These calculated values have been blurred a little, so none is exact

With approximate HSE06 hybrid DFT, we obtain for a complex of substitutional Ti on the Hf site and substitutional B on the Si site (TiHf–BSi) in zircon-type HfSiO$_{4}$ a transition level ε(0/-1) measured from the VBM of 1.01 eV.